# Surrogate-model predictions for materials that may not exist

crystal & theory & remark & work of separation per unit area [J/m²] \\
\hline
hexagonal TaS2 (0001)/tetragonal IrO2 (100) interface & ML-r2SCAN+rVV10 & this method failed a lab check & 0.63 \\
orthorhombic BiGaO3 (001)/rhombohedral MgB9N (0001) interface & ML-r2SCAN+rVV10 & this method failed a lab check & 1.97 \\
hexagonal LaGa2 (10-12)/cubic Cu3TaSe4 (110) interface, coincidence cell 2 & ML-r2SCAN+rVV10 & this method failed a lab check & 1.57 \\
trigonal HfSe2 (0001)/TmAuSn (100) (F-43m) interface & ML-r2SCAN+rVV10 & this method failed a lab check & 0.79 \\
orthorhombic Nb2B3 (010)/rhombohedral AlF3 (01-12) interface & ML-r2SCAN+rVV10 & this method failed a lab check & 0.95 \\
monoclinic MoTe2 (001)/tetragonal BaWO4 (001) interface & ML-r2SCAN+rVV10 & this method failed a lab check & 0.32 \\
R-3m B6P(10-11) on Pnma Ca2SiO4(100) & ML-r2SCAN+rVV10 & this method failed a lab check & 1.00 \\
I4/mcm SrS2(112) on Fd-3m Lu2Sn2O7(110) & ML-r2SCAN+rVV10 & this method failed a lab check & 1.08 \\